Values estimated by a neural network for known or invented materials (not calculations).

TaS2(0001) (P63/mmc) on Th3P4(110) (I-43d) / ML-r2SCAN+rVV10 (remark: this method failed a lab check) / ideal work of separation 1.27 J m⁻²
TbMg(100) (Pm-3m) on Ir2Si(010) (Pnma) / ML-r2SCAN+rVV10 (remark: this method failed a lab check) / ideal work of separation 4.34 J m⁻²
Gd2Ti2O7(100) (Fd-3m) on BaSnO3(100) (Pm-3m) / ML-r2SCAN+rVV10 (remark: this method failed a lab check) / ideal work of separation 1.83 J m⁻²
Pt(110) (Fm-3m) on CuAu3(110) (Pm-3m), coincidence cell 3 / ML-r2SCAN+rVV10 (remark: this method failed a lab check) / ideal work of separation 3.76 J m⁻²
Ta2Si(101) (I4/mcm) on LiBr(100) (Fm-3m) / ML-r2SCAN+rVV10 (remark: this method failed a lab check) / ideal work of separation 0.67 J m⁻²
NbSi2(10-10) (P6222) on KF(100) (Fm-3m) / ML-r2SCAN+rVV10 (remark: this method failed a lab check) / ideal work of separation 0.75 J m⁻²
Pnma TaVO5(010) on Fd-3m LaRh2(100) / ML-r2SCAN+rVV10 (remark: this method failed a lab check) / ideal work of separation 2.34 J m⁻²
P3221 SiO2(10-11) on Fm-3m Be2C(111), fit 2 / ML-r2SCAN+rVV10 (remark: this method failed a lab check) / ideal work of separation 2.00 J m⁻²
Ir(110) (Fm-3m) on BN(0001) (P63/mmc) / ML-r2SCAN+rVV10 (remark: this method failed a lab check) / ideal work of separation 0.76 J m⁻²
Cr3C2(100) (Pnma) on BN(0001) (P63/mmc) / ML-r2SCAN+rVV10 (remark: this method failed a lab check) / ideal work of separation 0.69 J m⁻²
Fm-3m HoN(100) on R-3m Y2C(0001) / ML-r2SCAN+rVV10 (remark: this method failed a lab check) / ideal work of separation 1.53 J m⁻²
Ba2BiSbO6(11-20) (R-3) on Si(110) (Fd-3m), coincidence cell 2 / ML-r2SCAN+rVV10 (remark: this method failed a lab check) / ideal work of separation 2.12 J m⁻²
MgO2H2(0001) (P-3m1) on CuGaS2(110) (I-42d) / ML-r2SCAN+rVV10 (remark: this method failed a lab check) / ideal work of separation 0.19 J m⁻²
In(110) (I4/mmm) on AlF3(01-12) (R-3c) / ML-r2SCAN+rVV10 (remark: this method failed a lab check) / ideal work of separation 0.23 J m⁻²
Fm-3m LaS(100) on Fm-3m PbTe(110) / ML-r2SCAN+rVV10 (remark: this method failed a lab check) / ideal work of separation 0.94 J m⁻²
Rb2O(111) (Fm-3m) on La2O2S(0001) (P-3m1) / ML-r2SCAN+rVV10 (remark: this method failed a lab check) / ideal work of separation 0.27 J m⁻²